Predictions of a model fitted to DFT for known or invented materials (not first-principles results):

At the ML-r²SCAN+rVV10 level, Pd(001) on SrO-ended SrTiO3(001) (cubic perovskite structure) (remark: this method failed a lab check) shows an interfacial cleavage energy of 1.1 J m⁻².

According to ML-r²SCAN+rVV10, Ag(111) on a KTaO3(110) substrate (remark: this method failed a lab check) has an interfacial cleavage energy of 0.6 J m⁻².

According to ML-r²SCAN+rVV10, La(111) on a Ru-terminated RuSi(111) substrate (remark: this method failed a lab check) has an interfacial cleavage energy of 3.3 J m⁻².

At the ML-r²SCAN+rVV10 level, Ni(111) on a C49-type TiSi2(001) substrate (remark: this method failed a lab check) shows an interfacial cleavage energy of 4.3 J m⁻².

At the ML-r²SCAN+rVV10 level, K(110) on a VB(111) substrate (remark: this method failed a lab check) shows an interfacial cleavage energy of 1.2 J m⁻².

At the ML-r²SCAN+rVV10 level, Co(0001) on Sc-ended ScB2(0001) (aluminium diboride structure) (remark: this method failed a lab check) shows an interfacial cleavage energy of 4.1 J m⁻².

According to ML-r²SCAN+rVV10, Sc(0001) on an Al-terminated LiAlO2(101) substrate (remark: this method failed a lab check) has an interfacial cleavage energy of 2.6 J m⁻².

At the ML-r²SCAN+rVV10 level, Mg(0001) on a TiO2-terminated BaTiO3(001) substrate (remark: this method failed a lab check) shows an interfacial cleavage energy of 1.5 J m⁻².

According to ML-r²SCAN+rVV10, Pd(111) on a K-terminated KMgF3(001) substrate (remark: this method failed a lab check) has an interfacial cleavage energy of 0.4 J m⁻².

At the ML-r²SCAN+rVV10 level, Sc(0001) on an Al-terminated Nb2AlC(0001) substrate (remark: this method failed a lab check) shows an interfacial cleavage energy of 3.3 J m⁻².

At the ML-r²SCAN+rVV10 level, Cu(111) on a β-silicon nitride-type Si3N4(0001) substrate (remark: this method failed a lab check) shows an interfacial cleavage energy of 1.7 J m⁻².

According to ML-r²SCAN+rVV10, Na(110) on a Mo2C(110) substrate (remark: this method failed a lab check) has an interfacial cleavage energy of 1.5 J m⁻².

At the ML-r²SCAN+rVV10 level, Au(111) on a Si-terminated Ti3SiC2(0001) substrate (remark: this method failed a lab check) shows an interfacial cleavage energy of 2.6 J m⁻².

According to ML-r²SCAN+rVV10, Fe(110) on a SrF2(110) substrate (remark: this method failed a lab check) has an interfacial cleavage energy of 0.6 J m⁻².

At the ML-r²SCAN+rVV10 level, CuPd(110) on a RuO2(100) substrate (remark: this method failed a lab check) shows an interfacial cleavage energy of 1.8 J m⁻².

At the ML-r²SCAN+rVV10 level, In(101) on a Ca-terminated CaTiO3(010) substrate (remark: this method failed a lab check) shows an interfacial cleavage energy of 0.7 J m⁻².

According to ML-r²SCAN+rVV10, Rh(001) on Ta2C(01−12) (anti-CdI2 structure) (remark: this method failed a lab check) has an interfacial cleavage energy of 5.1 J m⁻².

At the ML-r²SCAN+rVV10 level, Ti(0001) on an YTaO4(−111) substrate (remark: this method failed a lab check) shows an interfacial cleavage energy of 2.5 J m⁻².

According to ML-r²SCAN+rVV10, Li(110) on a LaB6(111) substrate (remark: this method failed a lab check) has an interfacial cleavage energy of 1.5 J m⁻².

At the ML-r²SCAN+rVV10 level, Ga(010) on a ThO2(110) substrate (remark: this method failed a lab check) shows an interfacial cleavage energy of 1.0 J m⁻².

At the ML-r²SCAN+rVV10 level, Nb(110) on an YPO4(100) substrate (remark: this method failed a lab check) shows an interfacial cleavage energy of 1.1 J m⁻².

According to ML-r²SCAN+rVV10, In(101) on a MgF2(101) substrate (remark: this method failed a lab check) has an interfacial cleavage energy of 0.3 J m⁻².

At the ML-r²SCAN+rVV10 level, Pd(001) on a TiC(001) substrate (remark: this method failed a lab check) shows an interfacial cleavage energy of 3.3 J m⁻².

At the ML-r²SCAN+rVV10 level, Cr(110) on ZnGa2O4(001) (spinel structure) (remark: this method failed a lab check) shows an interfacial cleavage energy of 1.8 J m⁻².

According to ML-r²SCAN+rVV10, Na(110) on an Al-terminated AlB2(0001) substrate (remark: this method failed a lab check) has an interfacial cleavage energy of 1.4 J m⁻².

At the ML-r²SCAN+rVV10 level, Pb(111) on an YB6(111) substrate (remark: this method failed a lab check) shows an interfacial cleavage energy of 0.8 J m⁻².

At the ML-r²SCAN+rVV10 level, Ru(0001) on B-ended MgB2(10−14) (aluminium diboride structure) (remark: this method failed a lab check) shows an interfacial cleavage energy of 3.6 J m⁻².

According to ML-r²SCAN+rVV10, Pt(111) on a Ta2Si(112) substrate (remark: this method failed a lab check) has an interfacial cleavage energy of 5.2 J m⁻².

According to ML-r²SCAN+rVV10, W(110) on a WSi2(101) substrate (remark: this method failed a lab check) has an interfacial cleavage energy of 4.6 J m⁻².

According to ML-r²SCAN+rVV10, Au(111) on a ScB2(10−11) substrate (remark: this method failed a lab check) has an interfacial cleavage energy of 2.8 J m⁻².

At the ML-r²SCAN+rVV10 level, Pt(001) on a TiAl-terminated Ti3AlC(001) substrate (remark: this method failed a lab check) shows an interfacial cleavage energy of 5.3 J m⁻².

At the ML-r²SCAN+rVV10 level, Zr(0001) on a BeAl2O4(101) substrate (remark: this method failed a lab check) shows an interfacial cleavage energy of 2.2 J m⁻².